# Learned estimates of DFT results for possibly hypothetical materials

Rb2GeF4 (Cmcm) by ML-r2SCAN -> CBM effective mass 0.94 m_e
Eu2AlSbS5 (Cmc21) by ML-r2SCAN -> CBM effective mass 0.65 m_e
LaSbO4 (100) (P21/c) by ML-r2SCAN -> IP 5.95 eV
PaGe (C2/m) by ML-r2SCAN -> E_form -0.50 eV per atom
V2MnN (P63/mmc), neutral N vacancy, N-rich by ML-r2SCANh -> formation energy 3.54 eV
Ti (P63/mmc), dilute solid solution of aluminum by ML-r2SCAN -> solution energy E_sol (elemental solute reference) -1.01 eV
Mn2SrF6 (P-31m) by ML-r2SCAN+U -> CBM effective mass 0.54 m_e
MgY2O6 (Pbcn) by ML-HSE06 -> predicted bandgap energy 5.59 eV
Pd3Al3SiBi2 (P4/mmm) by ML-LDA -> bulk modulus B 95 GPa
BaAg2GeTeO3 (P1) by ML-r2SCAN and r2SCAN+rVV10 -> static dielectric constant κ 13.0
Ga4CdAs4Se (R3m), temperature: 300 by ML-r2SCAN -> κ_L (avg., isotopically pure, 300 K, r2SCAN-BTE) 11.8 W/mK
Sb2Se5 (C2/c) by ML-r2SCAN -> static dielectric constant κ 29.9
NaLiAl3AsTe4 (P1) by ML-HSE06 -> predicted bandgap energy 2.75 eV
Al2CS (P-4m2), Al vacancy by ML-HSE06 (remark: further charges may be stable) -> (+1/0) defect level above the top of the valence band 0.92 eV
Dy2MgSnO6 (P21/c) by ML-PBE0 -> E_form -2.96 eV per atom
Mn4Bi3C5 (P-3m1) by ML-r2SCAN -> predicted bandgap energy 0.00 eV
Ac5Te7 (C2/m), neutral Te vacancy, Te-rich conditions by ML-r2SCAN+rVV10 -> formation energy 3.83 eV
monolayer MoTe2 supported on VN(100) by ML-r2SCAN+rVV10 with HSE06 band edges (remark: this method failed a lab check) -> electron injection barrier 0.30 eV
bilayer Nb3SiTe6 by ML-r2SCAN+rVV10 (remark: this method failed a lab check) -> reversible work of separation per unit interface area 0.360 J m⁻²
Cr3Ti4Zr2Si8 (P63mc) by ML-PBEsol -> bulk modulus B 171 GPa
HgZn3Se4 (P-4m2), Se on Zn's site, in the growth that favours it most by ML-r2SCAN+rVV10 with HSE06 band edges (remark: further charges may be stable) -> energy of defect formation with the Fermi level at the gap centre 1.56 eV
monolayer MoTe2 supported on CoSi2(111) by ML-r2SCAN+rVV10 -> unrelaxed interfacial cleavage energy 0.42 J m⁻²
W4Ge3 (C2/m) by ML-r2SCAN+rVV10 -> free-carrier plasma frequency 3.28 eV
Al2Mn21B6 (Fm-3m) by ML-r2SCAN -> E_form -0.17 eV per atom